Estimated by a model fitted to DFT

When cubic sodium telluride (111) on orthorhombic calcium bromide (010) is calculated with ML-r2SCAN+rVV10, the work of separation (WoS) is 0.2 J/m2.

When cubic LaMg(110) on tetragonal zinc silicon arsenide (110) is calculated with ML-r2SCAN+rVV10 (remark: this method failed a lab check: work of separation), the work of separation (WoS) is 2.15 J/m2.

When hexagonal ThNi<sub>2</sub>(10-10) on cubic lithium telluride (110) is calculated with ML-r2SCAN+rVV10 (remark: this method failed a lab check: work of separation), the work of separation (WoS) is 1.29 J/m2.

We ran ML-r2SCAN+rVV10 on orthorhombic hafnium disilicide (010) on tetragonal TaNi<sub>2</sub>(112) and found that its work of separation (WoS) is 4.68 J/m2.

We ran ML-r2SCAN+rVV10 on I4/mcm Mo5Si3(110) on I4/mcm Fe2B(101) and found that its work of separation (WoS) is 4.62 J/m2.

When R-3 Mo3Te4(11-20) on P4132 Ta3Al2C(110) is calculated with ML-r2SCAN+rVV10, the work of separation (WoS) is 1.95 J/m2.

We ran ML-r2SCAN+rVV10 on cubic titanium nickel tin (110) on cubic Sr<sub>3</sub>BiN(110) and found that its work of separation (WoS) is 1.52 J/m2.

When cubic neodymium monosulfide (100) on orthorhombic BaCu<sub>4</sub>S<sub>3</sub>(010) is calculated with ML-r2SCAN+rVV10 (remark: this method failed a lab check: work of separation), the work of separation (WoS) is 0.84 J/m2.

We ran ML-r2SCAN+rVV10 on orthorhombic Fe<sub>3</sub>Al<sub>2</sub>Si<sub>4</sub>(001) on hexagonal NdGa<sub>2</sub>(0001) and found that its work of separation (WoS) is 3.1 J/m2.

We ran ML-r2SCAN+rVV10 on F-43m YNiSb(100) on Pm-3m Na3OCl(100) and found that its work of separation (WoS) is 1.53 J/m2.

When hexagonal tungsten carbide (10-10) on orthorhombic SrCaSi(001) is calculated with ML-r2SCAN+rVV10 (remark: this method failed a lab check: work of separation), the work of separation (WoS) is 2.06 J/m2.

When rhombohedral RbHoSe<sub>2</sub>(0001) on cubic argon(100) is calculated with ML-r2SCAN+rVV10, the work of separation (WoS) is 0.07 J/m2.

When cubic ruthenium disulfide (100) on orthorhombic calcium stannate (010) is calculated with ML-r2SCAN+rVV10, the work of separation (WoS) is 1.25 J/m2.

When cubic HfW<sub>2</sub>(100) on cubic aluminum(100) is calculated with ML-r2SCAN+rVV10, the work of separation (WoS) is 4.54 J/m2.

When orthorhombic gallium(001) on hexagonal cobalt(0001) is calculated with ML-r2SCAN+rVV10, the work of separation (WoS) is 3 J/m2.

We ran ML-r2SCAN+rVV10 on P63/mmc Re(10-10) on P63/mmc Er(10-11) and found that its work of separation (WoS) is 3.94 J/m2.